Machine-learning estimates, not calculations

* antifluorite-structured Na$_{2}$O(111)–AgMg(110) interface: ML-r2SCAN+rVV10 (remark: this method failed a lab check: a work of adhesion's change between two substrates) interface separation energy 0.66 J m⁻²
* rock salt-structured NaF(110)–Bi(0001) interface: ML-r2SCAN+rVV10 (remark: this method failed a lab check: a work of adhesion's change between two substrates) interface separation energy 0.21 J m⁻²
* TmTl(111) [Pm-3m]/YB$_{2}$(10-10) [P6/mmm]: ML-r2SCAN+rVV10 work of separation per unit area 3.25 J m⁻²
* ScPt$_{3}$(111) [Pm-3m]/Ti$_{2}$O(0001) [P-3m1]: ML-r2SCAN+rVV10 work of separation per unit area 5.54 J m⁻²
* Pm-3m HoHg(100) on P4/nmm PbClF(001): ML-r2SCAN+rVV10 (remark: this method failed a lab check: work of separation) work of separation per unit area 1.64 J m⁻²
* Mo(110) [Im-3m]/Pt$_{3}$Ge(211) [I4/mcm]: ML-r2SCAN+rVV10 work of separation per unit area 4.71 J m⁻²
* CoPt(101) [P4/mmm]/TiO$_{2}$(101) [P4$_{2}$/mnm]: ML-r2SCAN+rVV10 (remark: this method failed a lab check: work of separation) work of separation per unit area 1.72 J m⁻²
* TiTe$_{2}$(0001) [P-3m1]/Ba$_{3}$Nb$_{2}$O$_{8}$(0001) [R-3m]: ML-r2SCAN+rVV10 (remark: this method failed a lab check: work of separation) work of separation per unit area 0.3 J m⁻²
* Pd(110) [Fm-3m]/KNdS$_{2}$(10-11) [R-3m]: ML-r2SCAN+rVV10 (remark: this method failed a lab check: work of separation) work of separation per unit area 1.45 J m⁻²
* Pnma Sb2S3(100) on I-42m Cu2ZnGeS4(001): ML-r2SCAN+rVV10 work of separation per unit area 0.34 J m⁻²
* C2/m Al2O3(100) on C2/m Ca3V2O8(201): ML-r2SCAN+rVV10 work of separation per unit area 0.75 J m⁻²
* Pnma HfSi(001) on R-3m RbTmO2(10-14): ML-r2SCAN+rVV10 (remark: this method failed a lab check: work of separation) work of separation per unit area 1.51 J m⁻²